Estimates, from a fitted model

Columns: ML-estimated linear thermal expansion coefficient [10⁻⁶ K⁻¹]; ML-estimated formation energy [eV/atom]
VAg2O4 (#62) is 14.1 -1.34
TeF is 24.3 -1.22
Ca5P3O12.25F0.75H0.025 is 13.1 -3.33
KGaSi2O6 is 9.6 -2.84
Si0.068S0.916Sn0.016 is 22.3 -0.19
BaTi0.83V0.17O3 is 10.3 -3.37
Ir6AlGeC4 is 7.2 -0.04
LaGe4 is 15.0 -0.44
Ca2LaNbO6 is 10.1 -3.38
Sc3Si5 (#43) is 12.2 -0.67
Sr0.85Ca0.15CO3 (#62) is 22.8 -2.55
Hg2HPS5 is 16.4 -0.26
TiPdSn is 10.1 -0.66
Li3SmIn4O9 is 13.8 -2.23
BaLa2Sn3O10 is 8.9 -2.79
CsIn2Au3 is 22.7 -0.31
Zn2CuN2 (#139) is 13.5 0.06
Sm2Ge2S7 is 10.1 -1.33
Rh2B is 10.1 -0.26
TiGa2O5 is 10.2 -2.60
AsRbS2 is 32.8 -0.74
AlCrO3 is 7.0 -2.91
Al1.877Ga0.1Fe0.028Si0.995O5 is 6.3 -3.32
Li0.9Mn0.049Fe0.001TaO3 is 10.5 -2.92
Zr2NO is 8.6 -2.42
La1.3Bi0.7S3 is 14.3 -1.69
Rb2Ni2TeO6 is 19.9 -1.50
Mn0.9Te0.1C2O6 is 16.7 -1.49
Al2.01SiO4.43F1.1H0.9 is 7.4 -3.14
Mg0.06Sc2.94Zn0.99N is 9.7 -1.10
Mg2LaNbO6 is 9.8 -3.25
Sr2AuF7 is 18.6 -2.96